Machine-learning estimates, not calculations

With estimated r2SCAN+rVV10, we obtain for Sc<sub>5</sub>Ge<sub>3</sub>(0001) (P6<sub>3</sub>/mcm) grown on ZrRu(111) (Pm-3m) an ideal work of separation of 4.3 J/m^2.